formula	method	remark	energy of formation [eV atom⁻¹]
non-crystalline SiO2–Sc2O3 (90.7 mol% SiO2, 9.3 mol% Sc2O3)	ML-r2SCAN	a learned potential made the glass	-3.02
non-crystalline SiO2–Sc2O3–Al2O3–TiO2 (64.7 mol% SiO2, 10.8 mol% Sc2O3, 9 mol% Al2O3, 15.6 mol% TiO2)	ML-r2SCAN	a learned potential made the glass	-3.09
non-crystalline Si20As12Te48S20 (at.%)	ML-r²SCAN+D3	a learned potential made the glass	-0.11
non-crystalline Ta2O5–Y2O3–TiO2–SiO2 (37.3 mol% Ta2O5, 32.2 mol% Y2O3, 22 mol% TiO2, 8.5 mol% SiO2)	ML-r2SCAN	a learned potential made the glass	-3.21